Estimates, from a fitted model

# ML-estimated bulk modulus [gigapascals]; ML-estimated formation enthalpy [eV atom⁻¹]; ML-estimated volume per atom [Å³ per atom]; ML-estimated Young's modulus [GPa]; ML-estimated Debye temperature [kelvin]
FeH2: 117, 0.00, 6.18, 178, 640
Sn0.4Co0.6O: 63, -1.35, 13.37, 95, 343
Eu2HNaO3: 63, -2.47, 14.68, 86, 324
Cd8Si2Sb2O17: 131, -1.82, 12.68, 116, 359
F2: 4.01, -0.22, 15.15, 8.9, 157
CrLuTe3 [R-3]: 43.2, -0.91, 27.4, 59, 196
BaMn2Al9 [P6/mmm]: 73, -0.24, 18.33, 124, 419
SrAl2(GeO4)2 [C2/c]: 80, -2.81, 14.35, 94, 428
SmZnO3: 158, -2.76, 12.10, 165, 421
SrTm2La2O7: 129, -3.74, 15.21, 168, 400
Li(MnSb3)4 [Im-3]: 53, -0.15, 24.2, 75, 237
VCO4: 56, -1.97, 10.92, 98, 503
CrSi4: 148, -0.17, 13.17, 312, 752
YGa0.2Sn0.8 [Cmcm]: 66, -0.83, 26.1, 103, 275
Fe(BiS2)2: 40.0, -0.42, 23.1, 49.7, 209
praseodymium titanate: 169, -3.62, 12.41, 218, 500
CrTeO4: 116, -1.68, 11.66, 196, 478
Ta0.33Fe0.176Ni0.044Al0.45: 187, -0.39, 14.71, 276, 435
rubidium hexabromoplatinate: 13.9, -1.19, 31.6, 17.8, 124
CuEuSSe: 66, -1.40, 21.2, 69, 230
W0.03Mo2.97Se4: 34.4, -0.57, 21.6, 48.5, 186
Rb3Sr2In3WSe11: 18.6, -1.16, 31.8, 27.7, 153
Mg5Si0.33B2As0.67: 69, -0.24, 16.68, 112, 513
CsC3: 22.1, 0.11, 24.5, 22.7, 169
Cr2Pd0.1Al0.9C: 155, -0.18, 11.34, 245, 610
LuO4: 88, -1.94, 12.30, 97, 337
CaInAu2: 78, -0.62, 20.9, 64, 180
LaFe2: 76, 0.00, 18.41, 67, 223
Tm2Ru2O7: 200, -2.52, 11.65, 222, 457
Na0.2K1.8ZnH4: 16.8, -0.30, 16.49, 30.5, 306
Zn2AsPO7: 90, -1.98, 11.64, 110, 444
AuP0.2Sb1.8: 83, -0.05, 24.1, 82, 191